# Approximate values from a learned model for possibly hypothetical materials

At the ML-r2SCAN level, Sc2Ti3TaN6 [C2/m] shows a states at the Fermi level of 0.361 per eV per atom. At the ML-r2SCAN level, LaCrCoP2 [I-4m2] shows a states at the Fermi level of 0.437 per eV per atom. At the ML-r2SCAN level, SrYB12 [Fm-3m] shows a states at the Fermi level of 0.0684 per eV per atom. According to ML-r2SCAN, ZnNiSi [P2_13] has a states at the Fermi level of 0.215 per eV per atom. At the ML-r2SCAN level, Zr6Sc3TiRh5Au5 [P-3m1] shows a states at the Fermi level of 0.654 per eV per atom. At the ML-r2SCAN+rVV10 level, Ba2IrAuRu [Pbam] shows a states at the Fermi level of 0.476 per eV per atom. According to ML-r2SCAN, NdPd3S4 [Pm-3n] has a states at the Fermi level of 0.441 per eV per atom. According to ML-r2SCAN+rVV10, HgGe7SbTe4Se2 [C2/m] has a states at the Fermi level of 0.253 per eV per atom. According to ML-r2SCAN, Pt2InBi [R-3m] has a states at the Fermi level of 0.403 per eV per atom. At the ML-r2SCAN level, Eu6Si2Sb [Immm] shows a states at the Fermi level of 0.571 per eV per atom. At the ML-r2SCAN level, ZrReSi [C2/m] shows a states at the Fermi level of 0.339 per eV per atom. At the ML-r2SCAN level, Ti2Zn2Au17 [I4/mmm] shows a states at the Fermi level of 0.439 per eV per atom.